Estimates for ideal, clean interfaces

ML-estimated r2SCAN+rVV10 run on Pm-3m ZrIr3(100) on I-4 Cu2ZnSnS4(100) (remark: this method failed a lab check: work of separation) finished: work per unit area to separate the interface into two free surfaces = 3.01 J m⁻²